Estimated by a model fitted to DFT

ML-predicted r²SCAN+rVV10 run on I4/mcm CuAl2(101) on P63/mmc Ti2GaN(0001) finished: work of separation = 3.9 J/m²
ML-predicted r²SCAN+rVV10 run on LaSeF(10-12) grown on tetragonal BaTiO3(110) finished: work of separation = 1.5 J/m²
ML-predicted r²SCAN+rVV10 run on P63/mmc Ti(0001) on P-3m1 CaMg2Sb2(0001) (remark: this method failed a lab check: work of separation) finished: work of separation = 2 J/m²
ML-predicted r²SCAN+rVV10 run on Pd3Te2(110) grown on Cs2S3(110) (remark: this method failed a lab check: work of separation) finished: work of separation = 0.6 J/m²
ML-predicted r²SCAN+rVV10 run on P63/mmc Be(0001) on Pnma LaInO3(001) (remark: this method failed a lab check: work of separation) finished: work of separation = 2.1 J/m²
ML-predicted r²SCAN+rVV10 run on Re(0001) on MoC(10−11) (tungsten carbide structure) (remark: this method has passed no lab check, and failed one on pairs that react) finished: work of separation = 4.9 J/m²
ML-predicted r²SCAN+rVV10 run on BaAg5(11-21) grown on KAgO(101) (remark: this method failed a lab check: work of separation) finished: work of separation = 1 J/m²
ML-predicted r²SCAN+rVV10 run on LaPb3(100) grown on BeS(100) (remark: this method failed a lab check: work of separation) finished: work of separation = 1.1 J/m²
ML-predicted r²SCAN+rVV10 run on Tc(0001) grown on TaSi2(0001) finished: work of separation = 5.5 J/m²
ML-predicted r²SCAN+rVV10 run on ScRh3(111) grown on Co2MnSn(111) finished: work of separation = 4.2 J/m²
ML-predicted r²SCAN+rVV10 run on Pd(001) in contact with SiO2(001) (α-cristobalite type) (remark: this method failed a lab check: a work of adhesion's change between two substrates) finished: work of separation = 1.7 J/m²
ML-predicted r²SCAN+rVV10 run on Sn(100) grown on InGaN2(110) [wurtzite (10-10)] (remark: this method failed a lab check: work of separation) finished: work of separation = 1.5 J/m²
ML-predicted r²SCAN+rVV10 run on FeSe2(101) grown on MgAl2O4(100) finished: work of separation = 1.4 J/m²
ML-predicted r²SCAN+rVV10 run on LiPb(10-11) grown on ScRh3(100) finished: work of separation = 2.7 J/m²
ML-predicted r²SCAN+rVV10 run on K(110) grown on La2Zr2O7(110) (remark: this method failed a lab check: work of separation) finished: work of separation = 0.3 J/m²
ML-predicted r²SCAN+rVV10 run on P6/mmm HfB2(10-11) on P63/mmc Hf2S(0001) finished: work of separation = 4.3 J/m²
ML-predicted r²SCAN+rVV10 run on ErMg(110) grown on VN(100) finished: work of separation = 2.5 J/m²
ML-predicted r²SCAN+rVV10 run on YPd3(111) grown on Ti3Al(0001) finished: work of separation = 3.9 J/m²
ML-predicted r²SCAN+rVV10 run on Ce(001) in contact with wolframite-structured MgWO4(010) (remark: this method failed a lab check: a work of adhesion's change between two substrates) finished: work of separation = 2 J/m²
ML-predicted r²SCAN+rVV10 run on Ru(0001) grown on Li2PdO2(001) (remark: this method failed a lab check: work of separation) finished: work of separation = 1.3 J/m²
ML-predicted r²SCAN+rVV10 run on P63/mmc Ho(10-10) on Pnnm RuP2(010) (remark: this method failed a lab check: work of separation) finished: work of separation = 3.5 J/m²
ML-predicted r²SCAN+rVV10 run on LaCrO3(001) grown on CuCl(110) finished: work of separation = 0.7 J/m²
ML-predicted r²SCAN+rVV10 run on Hf(0001) on Sc-ended ScB2(0001) (aluminium diboride structure) (remark: this method has passed no lab check, and failed one on pairs that react) finished: work of separation = 3.2 J/m²
ML-predicted r²SCAN+rVV10 run on CaI2(0001) grown on MoO3(100) finished: work of separation = 0.2 J/m²
ML-predicted r²SCAN+rVV10 run on P-3m1 CaZn2As2(0001) on Fm-3m MgS(100) finished: work of separation = 0.6 J/m²
ML-predicted r²SCAN+rVV10 run on TaP(103) grown on NbC(100) finished: work of separation = 1.7 J/m²
ML-predicted r²SCAN+rVV10 run on BaHI(001) grown on ZnSb2O6(100) finished: work of separation = 0.6 J/m²
ML-predicted r²SCAN+rVV10 run on Fm-3m Ir(110) on P63/mmc Ti2AlN(10-10) finished: work of separation = 3.7 J/m²
ML-predicted r²SCAN+rVV10 run on YNi2(111) grown on LaPd3(110) finished: work of separation = 3.4 J/m²
ML-predicted r²SCAN+rVV10 run on Zr2Se(010) grown on Ge2As2Te5(0001) (remark: this method failed a lab check: work of separation) finished: work of separation = 1.8 J/m²
ML-predicted r²SCAN+rVV10 run on MgSiAs2(100) grown on SiC(111)B (F-43m) finished: work of separation = 2.4 J/m²
ML-predicted r²SCAN+rVV10 run on Au(111) grown on BaO2(001) (remark: this method failed a lab check: work of separation) finished: work of separation = 0.7 J/m²